{"formula": "amorphous Zn57Si20W12Sb11 oxide", "xc": "ML-r2SCAN+rVV10", "remark": "a learned potential made the glass", "E_form [eV per atom]": -2.0}
{"formula": "C12H10O4", "sg": "P-1", "case": "(001) surface", "xc": "ML-DFT-r2SCAN", "IP [eV]": 5.4}
{"formula": "Ti2ZnCu10SiSe10Br2", "sg": "C2", "case": "Li substitutional on Zn", "xc": "ML-r2SCAN with HSE06 band edges", "remark": "further charges may be stable", "E(0/-1) - E_VBM [eV]": 0.1}
{"formula": "HfNi4Al3", "sg": "R-3m", "case": "(10-14) surface", "xc": "ML-DFT-r2SCAN", "surface energy γ [J m⁻²]": 2.0}
{"formula": "NaCa2Ge3O8(OH)", "sg": "P-1", "case": "missing H atom", "xc": "ML-DD-RSH-CAM", "remark": "further charges may be stable", "E(0/-1) - E_VBM [eV]": 3.4}
{"formula": "Co (0001) [P63/mmc]/MgSb2O6 (101) [P42/mnm]", "xc": "ML-r2SCAN+rVV10", "remark": "this method failed a lab check", "work per unit area to separate the interface into two free surfaces [J m⁻²]": 1.9}
{"formula": "ZrC on SiGe(001)", "xc": "ML-DFT-r2SCAN", "interface energy per unit area [J m⁻²]": 0.9}
{"formula": "Ba3MgTa4V4O24", "sg": "P1", "xc": "ML-DFT-r2SCAN", "electron effective mass m* [mₑ]": 1.9}
{"formula": "amorphous As21Sb6Si13Te48Se12", "xc": "ML-DFT-HSE06", "remark": "a learned potential made the glass", "predicted Eg excluding tail states [eV]": 1.6}
{"formula": "Eu2SiB3PS7", "sg": "P21/m", "xc": "ML-DFT-HSE06", "predicted VBM–CBM gap [eV]": 2.2}
{"formula": "RbLa2S2", "sg": "I4/mmm", "xc": "ML-r2SCAN+rVV10", "shear modulus of elasticity [GPa]": 13}
{"formula": "PtGeSeS2", "sg": "C2/m", "xc": "ML-HSE06 with spin-orbit coupling where it matters, averaged at 300 K, over all directions", "average effective mass of holes with the HSE06 hybrid functional [mₑ]": 1.0}
{"formula": "BiCuO2", "sg": "R-3m", "xc": "ML-r2SCAN+U+rVV10", "formation energy [eV per atom]": -1.0}
{"formula": "amorphous Si65Ge24P11 oxide", "xc": "ML-r2SCAN+rVV10", "remark": "a learned potential made the glass", "density ρ [g/cm³]": 2.6}
{"formula": "YGa2 (0001) [P6/mmm] contact to Ag2BaSnSe4 (010) [I222]", "xc": "ML-r2SCAN+rVV10 with HSE06 band edges", "remark": "this method failed a lab check", "electron Schottky barrier [eV]": 0.5}
{"formula": "DyFe3(LuO3)4", "sg": "P3121", "xc": "ML-r2SCAN+U", "shear modulus of elasticity [GPa]": 73}